ML-r²SCAN+U predicts that TiAsO4F (C2/c) (temperature: 300 K) has a median speed (heat carriers) of 3.15 km/s.

ML-r²SCAN+U predicts that Sm2Te3O12 (P-3m1) (temperature: 300 K) has a median speed (heat carriers) of 2.82 km/s.

ML-r²SCAN+rVV10 gives TbLiY4S8 (C2) (temperature: 300 K) a median speed (heat carriers) of 2.54 km/s.

ML-r2SCAN meta-GGA gives Be2Cu2Ca3P4 (P-3m1) (temperature: 300 K) a median speed (heat carriers) of 3.42 km/s.

ML-r²SCAN+U gives Mg2Zn2GeO5 (R3) (at 300 K) a median speed (heat carriers) of 2.74 km/s.

ML-r2SCAN meta-GGA gives Sc2Pd2O7 (Fd-3m) (temperature: 300 K) a median speed (heat carriers) of 4.36 km/s.

ML-r²SCAN+rVV10 gives rhenium trichloride (R-3m) (temperature: 300 K) a median speed (heat carriers) of 1.40 km/s.

ML-r2SCAN meta-GGA gives Nb2Mg2O7 (P21) (temperature: 300 K) a median speed (heat carriers) of 3.47 km/s.

ML-r2SCAN meta-GGA predicts that Na8Ra3Te2S6O10 (P1) (temperature: 300 K) has a median speed (heat carriers) of 1.76 km/s.

ML-r2SCAN meta-GGA gives MgRb2HF3 (Immm) (temperature: 300 K) a median speed (heat carriers) of 2.36 km/s.

ML-r2SCAN meta-GGA gives LuSrGeH (P3m1) (temperature: 300 K) a median speed (heat carriers) of 1.96 km/s.

ML-r2SCAN meta-GGA predicts that Hg2La2O5 (C2/m) (temperature: 300 K) has a median speed (heat carriers) of 2.01 km/s.

ML-r2SCAN meta-GGA gives KP4N7 (Pnma) (at 300 K) a median speed (heat carriers) of 4.06 km/s.

ML-r²SCAN+U+rVV10 gives scandium bromide (R-3) (temperature: 300 K) a median speed (heat carriers) of 1.63 km/s.

ML-r2SCAN meta-GGA gives Mg2SeO3F2 (Pnma) (temperature: 300 K) a median speed (heat carriers) of 3.28 km/s.

ML-r²SCAN+U gives SrNiS2O8 (R-3) (temperature: 300 K) a median speed (heat carriers) of 2.77 km/s.

ML-r2SCAN meta-GGA gives InCa2AsO6 (P21/c) (temperature: 300 K) a median speed (heat carriers) of 3.67 km/s.

ML-r2SCAN meta-GGA gives SiPbO4 (C2/c) (at 300 K) a median speed (heat carriers) of 2.54 km/s.

ML-r²SCAN+rVV10 gives GaGeSe3 (P-31m) (temperature: 300 K) a median speed (heat carriers) of 2.43 km/s.

ML-r²SCAN+rVV10 gives K4U4TaVSe12 (P-4) (at 300 K) a median speed (heat carriers) of 1.67 km/s.

ML-r2SCAN meta-GGA gives CoLi2S2 (Ibam) (temperature: 300 K) a median speed (heat carriers) of 2.69 km/s.

ML-r2SCAN meta-GGA predicts that RuAs3O9 (P-1) (temperature: 300 K) has a median speed (heat carriers) of 2.75 km/s.

ML-r2SCAN meta-GGA predicts that Sc6NiGe2S14 (P3) (at 300 K) has a median speed (heat carriers) of 3.04 km/s.

ML-r²SCAN+U gives manganese metasilicate (R3c) (temperature: 300 K) a median speed (heat carriers) of 4.62 km/s.

ML-r2SCAN meta-GGA predicts that Sr9O2F14 (P-3) (temperature: 300 K) has a median speed (heat carriers) of 2.48 km/s.

ML-r²SCAN+rVV10 predicts that BaCeS3 (Pnma) (at 300 K) has a median speed (heat carriers) of 2.02 km/s.

ML-r²SCAN+rVV10 predicts that ScCeRbS4 (P21) (temperature: 300 K) has a median speed (heat carriers) of 2.12 km/s.

ML-r²SCAN+rVV10 predicts that Al2BaS2Se2 (Cccm) (temperature: 300 K) has a median speed (heat carriers) of 2.09 km/s.

ML-r2SCAN meta-GGA predicts that TlLaN2 (P-1) (temperature: 300 K) has a median speed (heat carriers) of 1.88 km/s.

ML-r2SCAN meta-GGA gives aluminum tantalate (P3121) (temperature: 300 K) a median speed (heat carriers) of 2.14 km/s.

ML-r2SCAN meta-GGA gives Ag2BaMgP2O8 (P-3) (temperature: 300 K) a median speed (heat carriers) of 2.16 km/s.

ML-r2SCAN meta-GGA gives CeLi2S3 (Cc) (temperature: 300 K) a median speed (heat carriers) of 2.44 km/s.